Predictions of a model fitted to DFT for possibly hypothetical materials.

junction between In₀.₈₁₂₅Ga₀.₁₈₇₅As₀.₆₈₇₅P₀.₃₁₂₅ and Al₀.₃₁₂₅Ga₀.₆₈₇₅As₀.₇₅Sb₀.₂₅, (001) orientation, at the in-plane lattice constant of GaAs | ML-HSE06+SOC (remark: this method failed a lab check) | VBO (In₀.₈₁₂₅Ga₀.₁₈₇₅As₀.₆₈₇₅P₀.₃₁₂₅ − Al₀.₃₁₂₅Ga₀.₆₈₇₅As₀.₇₅Sb₀.₂₅): -0.13 eV
Zn0.125Mg0.875S/Zn0.5Mg0.5Se0.6875Te0.3125 on GaSb(001) | ML-HSE06+SOC (remark: this method failed a lab check) | VBO (Zn₀.₁₂₅Mg₀.₈₇₅S − Zn₀.₅Mg₀.₅Se₀.₆₈₇₅Te₀.₃₁₂₅): -1.22 eV
junction between Ga₀.₅₆₂₅Al₀.₄₃₇₅Sb and In₀.₃₁₂₅Al₀.₆₈₇₅As₀.₈₇₅P₀.₁₂₅, (001) orientation, at the in-plane lattice constant of InAs | ML-HSE06+SOC (remark: this method failed a lab check) | VBO (Al₀.₄₃₇₅Ga₀.₅₆₂₅Sb − In₀.₃₁₂₅Al₀.₆₈₇₅As₀.₈₇₅P₀.₁₂₅): 0.60 eV
junction between GaSb₀.₉₃₇₅As₀.₀₆₂₅ and Ga₀.₃₁₂₅Al₀.₆₈₇₅Sb, (110) orientation, at the in-plane lattice constant of MgSe | ML-HSE06+SOC (remark: this method failed a lab check) | VBO (GaAs₀.₀₆₂₅Sb₀.₉₃₇₅ − Al₀.₆₈₇₅Ga₀.₃₁₂₅Sb): 0.25 eV
Al0.9375Ga0.0625As0.875Sb0.125/AlAs0.5625Sb0.4375 on ZnTe(001) | ML-HSE06+SOC (remark: this method failed a lab check) | VBO (Al₀.₉₃₇₅Ga₀.₀₆₂₅As₀.₈₇₅Sb₀.₁₂₅ − AlAs₀.₅₆₂₅Sb₀.₄₃₇₅): -0.10 eV
junction between MgTe and Hg₀.₆₂₅Cd₀.₃₇₅S₀.₀₆₂₅Te₀.₉₃₇₅, (001) orientation, at the in-plane lattice constant of MgTe | ML-HSE06+SOC (remark: this method failed a lab check) | VBO (MgTe − Hg₀.₆₂₅Cd₀.₃₇₅S₀.₀₆₂₅Te₀.₉₃₇₅): -0.97 eV
junction between In₀.₆₂₅Al₀.₁₈₇₅Ga₀.₁₈₇₅As and Al₀.₆₂₅Ga₀.₃₇₅As₀.₁₂₅Sb₀.₈₇₅, (001) orientation, at the in-plane lattice constant of In₀.₆₂₅Al₀.₃₇₅As | ML-HSE06+SOC (remark: this method failed a lab check) | VBO (In₀.₆₂₅Al₀.₁₈₇₅Ga₀.₁₈₇₅As − Al₀.₆₂₅Ga₀.₃₇₅As₀.₁₂₅Sb₀.₈₇₅): -0.56 eV
junction between In₀.₁₂₅Ga₀.₈₇₅As₀.₂₅Sb₀.₇₅ and Ga₀.₁₈₇₅In₀.₈₁₂₅As, (001) orientation, at the in-plane lattice constant of GaSb | ML-HSE06+SOC (remark: this method failed a lab check) | VBO (In₀.₁₂₅Ga₀.₈₇₅As₀.₂₅Sb₀.₇₅ − In₀.₈₁₂₅Ga₀.₁₈₇₅As): 0.44 eV
junction between Mg₀.₁₈₇₅Zn₀.₈₁₂₅Se and In₀.₄₃₇₅Al₀.₅₆₂₅As₀.₁₈₇₅P₀.₈₁₂₅, (001) orientation, at the in-plane lattice constant of InP | ML-HSE06+SOC (remark: this method failed a lab check) | VBO (Zn₀.₈₁₂₅Mg₀.₁₈₇₅Se − In₀.₄₃₇₅Al₀.₅₆₂₅As₀.₁₈₇₅P₀.₈₁₂₅): -0.44 eV
junction between AlSb₀.₃₇₅As₀.₆₂₅ and Al₀.₂₅Ga₀.₇₅As₀.₇₅Sb₀.₂₅, (110) orientation, at the in-plane lattice constant of In₀.₀₄₅Ga₀.₉₅₅As | ML-HSE06+SOC (remark: this method failed a lab check) | VBO (AlAs₀.₆₂₅Sb₀.₃₇₅ − Al₀.₂₅Ga₀.₇₅As₀.₇₅Sb₀.₂₅): -0.15 eV
junction between InP₀.₉₃₇₅As₀.₀₆₂₅ and Ga₀.₀₆₂₅In₀.₉₃₇₅P, (001) orientation, at the in-plane lattice constant of InP | ML-HSE06+SOC (remark: this method failed a lab check) | VBO (InAs₀.₀₆₂₅P₀.₉₃₇₅ − In₀.₉₃₇₅Ga₀.₀₆₂₅P): 0.03 eV
junction between In₀.₅₆₂₅Al₀.₄₃₇₅As₀.₅P₀.₅ and Ga₀.₄₃₇₅Al₀.₅₆₂₅As, (110) orientation, at the in-plane lattice constant of InP | ML-HSE06+SOC (remark: this method failed a lab check) | VBO (In₀.₅₆₂₅Al₀.₄₃₇₅As₀.₅P₀.₅ − Al₀.₅₆₂₅Ga₀.₄₃₇₅As): -0.24 eV